Machine-learning estimates for known or invented materials (not simulated directly)

| Formula | Symmetry | System | Method | Remark | Result |
|---|---|---|---|---|---|
| non-crystalline Ni0.42W0.3B0.28 | - | - | ML-r²SCAN | a learned potential made the glass | formation energy 0.0 eV/atom |
| Ta6Mn5Fe5 | Pm | - | ML-r²SCAN | - | predicted band gap 0.0 eV |
| Lu2Si2O7 | P41212 | (001) surface plane | ML-r²SCAN | - | surface energy γ 1.4 J/m² |
| 6H-SiC(0001) with a ZrVSi overlayer | - | - | ML-r2SCAN with HSE06 band edges | this method failed a lab check | Schottky barrier Φ_n 1.1 eV |
| Ti2N(111) covered by Ru(0001) | - | - | ML-r2SCAN+rVV10 | this method failed a lab check | interfacial work of separation 4.1 J/m² |
| cubic BP(100)/cubic GaAs(110) heterojunction | - | - | ML-r2SCAN+rVV10 with HSE06 band edges | - | valence-band edge of the film above that of the substrate -0.1 eV |
| In0.3125Ga0.6875As0.75Sb0.25/In0.4375Ga0.5625As0.75P0.25 on InP(110) | - | - | ML-HSE06 + spin-orbit coupling | this method failed a lab check | valence-band edge of the first layer above that of the second layer 0.3 eV |
| Sc5Nb3BiO11 | P-3m1 | (01-13) surface | ML-RPBE | - | S adsorption energy (RPBE) -2.1 eV |
| 1L-MoSSe (S side down) on a Ti(0001) electrode | - | - | ML-r2SCAN+rVV10 | - | rigid work of separation 3.1 J/m² |
| cubic FeNi3(110) contact on cubic NaBr(110) | - | - | ML-r2SCAN+rVV10 with HSE06 band edges | this method failed a lab check | Schottky barrier Φ_n 1.6 eV |
| NiGa4GeO9 | Cc | - | ML-r2SCAN+U | - | incompressibility 203 GPa |
| Sr2GaNbO6 | P21/c | (10-1) surface plane, from the bulk band edges | ML-HSE | - | ionization potential 7.6 eV |
| S0.41Se0.34Ge0.13Ga0.12 glass | - | - | ML-r2SCAN+D3 | a learned potential made the glass | formation energy -0.2 eV/atom |
| Te0.31Ge0.3S0.23Se0.16 glass | - | - | ML-r2SCAN+rVV10 | a learned potential made the glass | mass density ρ_m 4.3 g/cc |
| NaLiSrS2 | P3m1 | - | ML-r2SCAN+rVV10 | - | incompressibility 42 GPa |
| amorphous Zr0.8Dy0.2O1.9 on monolayer MoS2 | - | - | ML-r2SCAN with hybrid band edges | a learned potential made the glass; this method failed a lab check; 4f levels left out | conduction band offset (insulator relative to the semiconductor) 2.3 eV |
| CH3ClN4O4 | P21/c | - | ML-r2SCAN+rVV10 | - | conduction-band effective mass 11 mₑ |
| amorphous Hf61Bi23La16 oxide | - | - | ML-r2SCAN+rVV10 | a learned potential made the glass | formation energy -3.2 eV/atom |
| Y2IrO5 | Pc | - | ML-r2SCAN+rVV10 | - | formation energy per atom -2.8 eV/atom |
| Ni3MoO6 | P21/c | - | ML-r2SCAN+U | - | effective mass of a hole (m*_h) 4 mₑ |
| PtIn3Ga | C2/m | neutral Va_Ga defect, under gallium-rich conditions | ML-r²SCAN | - | E_f 0.6 eV |
| Ti3TlC | Pm-3m | (100) surface plane | ML-RPBE | - | *OH adsorption energy ΔE from RPBE -1.9 eV |
| rhombohedral Ni3S2(10-11) contact on hexagonal AlN(11-20) | - | - | ML-r2SCAN+rVV10 with HSE06 band edges | this method failed a lab check | Schottky barrier Φ_n 3.1 eV |
| Y2HfO5 | Cmcm | - | ML-PBE0 | - | low-frequency dielectric constant 11 |